Estimates, from a fitted model

# ML-estimated elastic constant c44 [gigapascals]; ML-estimated melting point [kelvin]; ML-estimated total thermal conductivity [W/mK]; ML-estimated Debye temperature [kelvin]; ML-estimated formation energy [eV/atom]
Se<sub>0.77</sub>Te<sub>0.23</sub> = 22.5 570 1.27 158 -0.01
Sc<sub>0.86</sub>Yb<sub>0.14</sub>BO<sub>3</sub> = 66 2000 9.6 628 -3.36
As0.6Si0.4 = 35.5 1100 10.1 298 -0.13
Zr<sub>0.83</sub>Ga<sub>0.17</sub> = 48.4 1700 11.3 291 -0.30
Y<sub>0.5</sub>Nd<sub>0.5</sub>AgSn = 48.3 1500 1.74 268 -0.64
In<sub>6</sub>NbCsO<sub>12</sub> = 55 1900 2.70 390 -2.11
CdSi2 = 33.1 920 17.7 344 0.10
Fe<sub>2.925</sub>Ca<sub>0.081</sub>Mg<sub>0.0621</sub>Cd<sub>0.0069</sub>Al<sub>1.9</sub>Si<sub>3</sub>O<sub>12</sub> = 93 1700 4.28 712 -2.75
LiB = 45.9 1400 26.8 835 -0.27
PdAu<sub>2</sub> = 56 1400 202 206 -0.09
Au<sub>3</sub>RhYGe = 42.3 1300 11.9 198 -0.54
CoSe<sub>3</sub> = 58 1100 3.33 328 -0.34
F<sub>2</sub> = 1.66 78 2.33 157 -0.22
CrCuNi (space group Fm-3m) = 101 1400 26.4 408 0.03
HoRu2B2Si = 96 2100 14.4 432 -0.69
Rb<sub>2</sub>SCl<sub>6</sub> = 9.3 760 0.83 177 -1.18
Tl2SF4 = 5.3 520 0.57 135 -1.80
HfO<sub>0.3868</sub>C<sub>0.5802</sub> (space group Fm-3m, #225) = 134 3300 30.5 444 -1.86
holmium hexaboride = 41.0 2700 42.6 614 -0.44
LiSi<sub>2</sub>Ru<sub>2</sub> (space group I4/mmm, #139) = 67 1700 26.3 428 -0.54
Fe<sub>0.13</sub>Cu<sub>0.87</sub> = 77 1100 65 336 0.08
Hg<sub>0.1</sub>Cd<sub>0.9</sub>Cr<sub>2</sub>S<sub>4</sub> = 41.3 1600 3.66 290 -0.88
KS<sub>0.2</sub>N<sub>0.8</sub>O<sub>3</sub> = 9.3 620 1.06 258 -1.14
Li3Sb0.9As0.1 = 25.9 1300 3.00 371 -0.72